Estimated by a model fitted to DFT

Q: What does ML-predicted r²SCAN+rVV10 give for Fd-3m LaNi2(111) on P-3m1 SrMg2As2(0001) (remark: this method failed a lab check: work of separation)?
A: The work of separation is 1.23 J/m².

Task: estimate the ML-predicted r²SCAN+rVV10 result for C40-structured VSi2 (11−21) covered by Ce (001) (remark: this method has passed no lab check, and failed one on pairs that react).
Answer: work of separation 2.96 J/m²

Task: estimate the ML-predicted r²SCAN+rVV10 result for orthorhombic PtSi (100)/kagome CoSn (20-21).
Answer: work of separation 2.54 J/m²

Q: What does ML-predicted r²SCAN+rVV10 give for Pm-3m RuAl(111) on P63/mmc WS2(0001) (remark: this method failed a lab check: work of separation)?
A: The work of separation is 1.38 J/m².

Task: estimate the ML-predicted r²SCAN+rVV10 result for cubic TiW (110) [bcc (110)]/cubic RuSi (100) (remark: this method failed a lab check: work of separation).
Answer: work of separation 4.7 J/m²

Q: What does ML-predicted r²SCAN+rVV10 give for R-3m NaLuS2(10-14) on F-43m ZnS(110)?
A: The work of separation is 0.72 J/m².

Task: estimate the ML-predicted r²SCAN+rVV10 result for rutile IrO2 (110)/tetragonal NbP (101).
Answer: work of separation 3.19 J/m²

Task: estimate the ML-predicted r²SCAN+rVV10 result for A15 Nb3Te (111)/fcc Al (111).
Answer: work of separation 3.27 J/m²

Task: estimate the ML-predicted r²SCAN+rVV10 result for monoclinic Ba2ZnO3 (001)/hexagonal GaN (10-10).
Answer: work of separation 1.78 J/m²

Q: What does ML-predicted r²SCAN+rVV10 give for orthorhombic antiperovskite Sr3SiO (010)/rhombohedral KNdS2 (0001)?
A: The work of separation is 0.76 J/m².

Q: What does ML-predicted r²SCAN+rVV10 give for γ′-Cu3Al (100)/trigonal HfSe2 (0001) (remark: this method failed a lab check: work of separation)?
A: The work of separation is 0.48 J/m².

Q: What does ML-predicted r²SCAN+rVV10 give for cubic BaNbO3 (100)/hexagonal NbAu2 (10-10)?
A: The work of separation is 3.26 J/m².

Task: estimate the ML-predicted r²SCAN+rVV10 result for Ibam V6Si5(010) on Pm-3m Cu3Au(100).
Answer: work of separation 3.56 J/m²

Q: What does ML-predicted r²SCAN+rVV10 give for rock-salt ThP (100)/cubic BaNbO3 (100)?
A: The work of separation is 2.39 J/m².

Q: What does ML-predicted r²SCAN+rVV10 give for cubic Xe (110)/pyrochlore La2Zr2O7 (110)?
A: The work of separation is 0.18 J/m².

Task: estimate the ML-predicted r²SCAN+rVV10 result for orthorhombic SiS2 (110)/cubic CuBr (110).
Answer: work of separation 0.21 J/m²

Task: estimate the ML-predicted r²SCAN+rVV10 result for monoclinic TaSb2 (10-1)/orthorhombic ZrGe2 (010).
Answer: work of separation 1.61 J/m²

Task: estimate the ML-predicted r²SCAN+rVV10 result for B2 TbMg (100)/cubic Cs2SnCl6 (100) (remark: this method failed a lab check: work of separation).
Answer: work of separation 1.06 J/m²

Q: What does ML-predicted r²SCAN+rVV10 give for Pm-3m YPd3(111) on Fm-3m NiSi2(111)?
A: The work of separation is 2.95 J/m².

Task: estimate the ML-predicted r²SCAN+rVV10 result for Fm-3m ZrB12(110) on Cmcm BaPd(010).
Answer: work of separation 2.23 J/m²

Task: estimate the ML-predicted r²SCAN+rVV10 result for P42/mnm TiO2(110) on Pnnm OsAs2(101).
Answer: work of separation 1.05 J/m²

Q: What does ML-predicted r²SCAN+rVV10 give for F-43m HoAuSn(110) on I-42d CuInSe2(110)?
A: The work of separation is 1.4 J/m².

Task: estimate the ML-predicted r²SCAN+rVV10 result for cubic HfO2 (110)/orthorhombic Ag2O3 (010).
Answer: work of separation 2.49 J/m²

Q: What does ML-predicted r²SCAN+rVV10 give for W-terminated tungsten carbide-structured WC (0001) covered by Pb (111) (remark: this method has passed no lab check, and failed one on pairs that react)?
A: The work of separation is 2.6 J/m².